# Surrogate-model predictions for materials that may not exist (not calculations)

When Si24H18N6O2 in P-1 is calculated with ML-r2SCAN+rVV10, the CBM effective mass is 1.28 m_0.
We ran ML-r2SCAN+rVV10 on SrYAgTe3 in Cmcm and found that its shear modulus is 17.7 GPa.
When Hf2Co4P3 in P-62m is calculated with ML-r²SCAN, the B0 is 226 GPa.
We ran ML-r2SCAN+rVV10 on 1L HfS2 contacted by Ni(100) and found that its unrelaxed interfacial cleavage energy is 1.76 J/m².
When SnSe(100) [Pnma] with a cubic YSb(100) overlayer is calculated with ML-r2SCAN+rVV10 with HSE06 band edges (remark: this method failed a lab check), the Schottky barrier Φn is 0.42 eV.
We ran ML-r²SCAN on Ge23O44(PO4) in C2 (remark: without LO-TO splitting) and found that its ω_max(Γ) is 1030 cm⁻¹.
We ran ML-HSE on a N substitutional on Te (N_Te) in BaCaTe4 in P4/nbm (remark: further charges may be stable) and found that its E(0/-) - E_VBM is 0.03 eV.
We ran ML-HSE06 + SOC on GaAs0.5Sb0.5/In0.75Ga0.25As0.875P0.125 on In0.625Al0.375As(110) (remark: this method failed a lab check) and found that its Ev(first layer) - Ev(second layer) is 0.39 eV.
We ran ML-r2SCAN with HSE06's shift on amorphous gallium-germanium-tellurium (7 at.% Ga, 10 at.% Ge and 83 at.% Te) (remark: a learned potential made the glass; this method failed a lab check) and found that its predicted Tauc gap is 0.60 eV.
When a (301)-oriented Hf10NbMoN10 surface in I-4 is calculated with ML-r²SCAN, the E_surf is 2.08 J/m².
When amorphous copper-nickel-cobalt alloy (70 at.% Cu, 25 at.% Ni and 5 at.% Co) is calculated with ML-r²SCAN (remark: a learned potential made the glass), the formation energy relative to the pure elements is 0.12 eV per atom.
When Os in Mo at 900 K is calculated with ML-r²SCAN, the GB segregation free energy is -0.85 eV.
When amorphous Ge25Mg25Te24Se26 is calculated with ML-r2SCAN+rVV10 (remark: a learned potential made the glass), the Young's modulus E is 35.2 GPa.
We ran an ML model of the study of a defect (r2SCAN, against HSE06's band edges, with one trapped carrier's self-interaction removed) on interstitial Al in ZrSnO4 in Cmmm (remark: further charges may be stable) and found that its defect formation energy for a midgap Fermi level, minimized over the allowed atomic chemical potentials is -0.60 eV.
We ran ML-r²SCAN on the interchange of one Al atom and one Mo atom in AlMoO3 in P2_1/m (charge: 0) and found that its formation energy of a pair of neighbouring anti-site defects is 2.12 eV.
When In3GaSb4 in Pnma is calculated with ML-r2SCAN+rVV10 (remark: without LO-TO splitting), the ω_max(Γ) is 212 cm⁻¹.
When amorphous hafnium-boron-phosphorus-hydrogen (19 at.% Hf, 61 at.% B, 9 at.% P and 11 at.% H, mass density 1.638 g cm⁻³) is calculated with ML-r2SCAN+rVV10 (remark: a learned potential made the glass), the formation energy relative to the pure elements is -0.24 eV per atom.
When a (121)-oriented MnO surface in Pmmn (from the bulk band edges) is calculated with ML-HSE, the valence band maximum below the vacuum level is 4.80 eV.
When RbGeBrSe6 in P6_322 (at 300 K) is calculated with ML-r²SCAN, the kL (no isotope scattering) is 0.50 W/mK.
When Al0.8125Ga0.1875As/Al0.5Ga0.5As0.375Sb0.625 on MgSe(001) is calculated with ML-HSE06 + SOC (remark: this method failed a lab check), the Ec(second layer) - Ec(first layer) is 0.36 eV.
We ran ML-r2SCAN+rVV10 on Y4TeSe3 in I4/mmm and found that its predicted band gap is 0.00 eV.
When amorphous lanthanum-indium-selenium (32 at.% La, 10 at.% In and 58 at.% Se) is calculated with ML-r2SCAN with HSE06's shift (remark: a learned potential made the glass; this method failed a lab check), the predicted Tauc gap is 2.33 eV.
We ran ML-HSE06 + SOC on Ge/In0.0625Ga0.9375As0.875Sb0.125 on Si(001) (remark: this method failed a lab check) and found that its Ec(second layer) - Ec(first layer) is -0.10 eV.
When Ti2Pt3Ag in R-3m is calculated with ML-r²SCAN, the unscreened plasma frequency is 3.66 eV.
When BaSrIn2Ga2 in P-3m1 is calculated with ML-r²SCAN, the predicted band gap is 0.00 eV.
We ran ML-HSE06 on a learned potential's paths on interstitial O (O_i) diffusion in Ba2CuHgO4 in P4/mmm (ion charge: -2, path: the easiest) and found that its migration energy is 1.01 eV.
We ran ML-r²SCAN on LaCu4Ni2Ir3 in C2/m and found that its ΔEf is -0.17 eV per atom.
When N on O's site in Ti3Sn7O20 in Cmmm is calculated with ML-r2SCAN with HSE06 band edges (remark: further charges may be stable), the E(+/0) - E_VBM is 0.44 eV.
When ZnCuC3F16 in Pc is calculated with ML-HSE, the high-frequency dielectric constant is 1.95.
We ran ML-r²SCAN on SiRu3 in Imm2 and found that its B0 is 298 GPa.
When PbY4Ni3O14 in P3 is calculated with ML-r2SCAN+U (remark: without LO-TO splitting), the ω_max(Γ) is 677 cm⁻¹.
We ran ML-r²SCAN on CaNi2(AsO4)2 in P-3 (at 300 K) and found that its kL (no isotope scattering) is 3.01 W/mK.